Estimates for ideal, clean interfaces

Compound; Functional; Remark; Work per unit area to separate the interface into two free surfaces [J m⁻²]
hexagonal NbB2(11-20)/Mn5Si3-type Y5Si3(0001); ML-estimated r2SCAN+rVV10; -; 2.77
Cmcm CrB(111) on P4/nmm PbBrF(001); ML-estimated r2SCAN+rVV10; this method failed a lab check: work of separation; 0.45